Rough figures, taken from calculations and perturbed at random.

Approximate HSE06 with spin–orbit coupling conduction band offset ΔEc (positive if lower in In0.75Al0.25As0.5625P0.4375) for the In0.75Al0.25As0.5625P0.4375–InP heterointerface, strained to InP (001): about -0.01 eV.
Here the metastable charge-state transition level (-/0) under the CBM for a substitutional fluorine impurity at the oxygen site adjacent to an oxygen antisite on the nitrogen site in sinoite (disilicon dinitride oxide) is given by approximate HSE06 as about 1.03 eV.
Method: approximate HSE06 with spin–orbit coupling; property: electron barrier height shift; structure: P for Si in plane 4 (site 1, with 4 Si as neighbours) at a contact of amorphous Pt0.50Si0.50 on Si, sample 3; value: -1.08 eV.
Result for a (11-24) grain boundary in ruthenium with oxygen occupying interstitial position 2, approximate r2SCAN (VASP, on a learned potential's structure, cutoff ev: 450, mesh ang: 32, semicore: True) level, energy of segregation per defect: about -1.31 eV.
In this work, the association energy (neutral defects, energy cost of separating the pair) for a substitutional calcium impurity at the zirconium site adjacent to a substitutional fluorine impurity at the oxygen site in monoclinic zirconia (remark: the host may rearrange around Ca_Zr(0)) at the approximate HSE06 level is 4.27 eV.
For reference, the approximate r2SCAN+rVV10 work of separation for a film of tetragonal BaZrN2(001) on cubic BaZrO3(100) is about 2.45 J m-2.
We report the approximate HSE06 association energy (Si_{In}^{+} + V_{In}^{+} -> (Si_{In}-V_{In})^{2+}, energy cost of separating the pair) for a substitutional silicon impurity at the indium site adjacent to the indium vacancy in c-indium oxide (remark: the host may rearrange around Si_In–v_In(+2); the host may rearrange around v_In(+1)) as 1.07 eV.
For the charge-state transition level (3-/2-) referenced to the VBM for a substitutional carbon impurity at the silicon site adjacent to an interstitial copper atom in alpha-quartz silica (remark: C_Si–Cu_i(-2) can rearrange into a lower defect; the host may rearrange around C_Si–Cu_i(-2); some electrons of C_Si–Cu_i(-2) may be the host's own; C_Si–Cu_i(-3) can rearrange into a lower defect; the host may rearrange around C_Si–Cu_i(-3); some electrons of C_Si–Cu_i(-3) may be the host's own; C_Si–Cu_i(-3) may not be converged; C_Si–Cu_i can rearrange into a lower defect), the approximate PBE0 value is about 7.8 eV.
The table lists the approximate HSE06 with spin–orbit coupling electron barrier height shift for C for Si in plane 1 (site 1, with 1 Ti, 1 Ge and 3 Si as neighbours) at a contact of amorphous Ti0.50(Si,Ge)0.50 on Si0.5Ge0.5, sample 17 as about 0.19 eV.
For substitutional Bi on Ge or Si sites at the Ge/Si(111) interface (1.95×10¹⁴ per cm²), the solute segregation energy ΔE_seg referenced to a bulk-like site in Ge expected from approximate HSE06 is about -0.3 eV.
According to approximate HSE06, the charge-state transition level (2-/-) under the CBM for a substitutional aluminum impurity at the zirconium site adjacent to a substitutional tungsten impurity at the hafnium site in ordered Hf0.5Zr0.5O2 (Pc, an ordered alloy) equals 1.0 eV.
Turning to C2/c LiTa3O8(110) on P43212 SiO2(001), the approximate r2SCAN+rVV10 with HSE06 band edges valence band offset ΔEv (positive if lower in SiO2) amounts to 0.86 eV.
The value we adopt for the approximate HSE06 association energy (neutral defects, energy cost of separating the pair) of Si on Hf's site next to a vacancy of O in HfSiO4 (I41/amd) is about 0.0 eV.
Our approximate r2SCAN estimate of the three-dimensional migration energy for N migration by the interstitial mechanism in Ti (P63/mmc, hcp) is 2.6 eV.
The association energy (P_{Si}^{+} + H_{i}^{+} -> (P_{Si}-H_{i})^{2+}, energy cost of separating the pair) obtained with approximate HSE06 for a substitutional phosphorus impurity at the silicon site adjacent to an interstitial hydrogen atom in sinoite (disilicon dinitride oxide) (remark: P_Si–H_i(+2) is lower with its parts further apart) is about -1.07 eV.
